1. non-crystalline Si34As8Te33S25 (at.%): an ML model of a learned potential density 3.27 g/cm³
2. non-crystalline Te0.68Sc0.32O1.205N0.423: an ML model of a learned potential density 4.60 g/cm³